Estimated by a model fitted to DFT

surrogate r²SCAN+rVV10 predicts that Ca3Ti2O7(110) grown on BiTaO4(010) has a work of separation W_sep of 0.76 J/m^2.

surrogate r²SCAN+rVV10 gives TiSe2(0001) grown on CaSe(100) (remark: this method failed a lab check: work of separation) a work of separation W_sep of 0.38 J/m^2.

surrogate r²SCAN+rVV10 gives Pm-3m NbO(100) on F-43m ZnTe(110) (remark: this method failed a lab check: work of separation) a work of separation W_sep of 1.59 J/m^2.

surrogate r²SCAN+rVV10 gives a Sn(100) coating on β-silicon nitride-structured Si3N4(10−10) (remark: this method failed its lab check) a work of separation W_sep of 1.04 J/m^2.